Estimates, from a fitted model

Columns: ML-estimated band-gap energy [eV]; ML-estimated melting temperature [K]; ML-estimated θ_D [K]; ML-estimated thermal conductivity [W/(m K)]
Tl3NbTe4, 1.13 840 110 0.374
Ta2PdS5.4Se0.6, 0.76 1451 240 7.8
Cu3Sn0.2Sb0.8S4, 0.91 946 300 2.58
Ba2As0.68Sb1.32S5, 1.81 1140 210 0.67
Ce0.9La0.1N, 1.03 2388 380 4.88
Sr0.5Ca1.5Sb2Se3O2, 1.51 1156 220 0.97
CrAs2Br2O5, 2.32 894 260 2.86
Ba0.88Sr10.12Ti10O31 (space group No. 139), 3.29 2172 500 6.5
Sb0.08Bi0.92TeBr, 0.63 764 130 0.62
TeCd0.71Zn0.29, 1.69 1290 180 2.59
NaLaCdO3, 3.67 1658 350 2.13
KSmAs2S7, 2.26 872 210 0.87
Sn0.9In0.1GeS3, 2.20 923 220 1.30
Ge0.46TePb0.54, 0.49 838 150 0.70
Zn0.83Hg0.17Te (space group No. 160), 1.39 1305 200 1.78
Tl4Co3Cl10, 3.27 697 160 0.70